Estimates for ideal, clean interfaces

At the ML-r²SCAN+rVV10 level, P4/mbm Hf₃Si₂ (100)/Pm-3m LaMg (110) shows a work of interfacial separation of 2.46 J m⁻².